Machine-learning estimates, not calculations

Within ML-estimated DFT-HSE06, the (Mn_Al–Y_Al) defect complex in sapphire (Al2O3) is found to have a binding energy of the complex for Mn_Al^• + Y_Al^× ⇌ (Mn_Al–Y_Al)^• (positive = bound) of 0.26 eV.
The (C_O–W_Hf) defect complex in HfO2 [Pca2_1] was studied in surrogate DFT-HSE06 (remark: shallow levels aren't counted), where its (-3/-4) CTL above the VBM equals 5.36 eV.
Within ML-estimated DFT-HSE06, a pair made of a chromium substitutional on silicon and a vanadium substitutional on silicon in 4H-SiC [P6_3mc] (remark: shallow levels aren't counted) is found to have a (0/-1) CTL above the VBM of 1.98 eV.
Within estimated DFT-HSE06, interstitial F next to interstitial Li in wurtzite GaN [P63mc] (remark: shallow levels aren't counted) is found to have a (+2/0) CTL above the VBM of 0.28 eV.
Within ML-predicted DFT-HSE06, the (Se_O–Li_i) defect complex in monoclinic ZrO2 [P2_1/c] (remark: shallow levels aren't counted) is found to have a (0/-1) CTL above the VBM of 4.98 eV.
The (Au_Si–Co_i) defect complex in Si was studied in surrogate DFT-HSE06, where its binding energy of the complex for neutral pair from neutral constituents (positive = bound) equals 1.45 eV.
B on Hf's site next to P on Zr's site in HfZrO4 [Pc] (an ordered alloy) was studied in ML-predicted DFT-HSE06, where its binding energy of the complex for neutral pair from neutral constituents (positive = bound) equals 4.47 eV.
The (C_Si–K_Si) defect complex in alpha-quartz SiO2 was studied in surrogate DFT-HSE06 (remark: shallow levels aren't counted), where its (+1/0) CTL above the VBM equals 1.54 eV.